Properties predicted by machine learning for possibly hypothetical materials:

| compound | symmetry | theory | hole effective mass mh* [m₀] |
|---|---|---|---|
| Am1 Cs4 F10 | C2/m | ML-r²SCAN | 21.3 |
| Al1 Au2 In1 O6 | C2/c | ML-r²SCAN | 2.16 |